compound  functional  remark  electron barrier height [eV]
CaBi2 on ZnSe(110)  ML-r²SCAN with HSE06 band edges  this method failed a lab check  0.6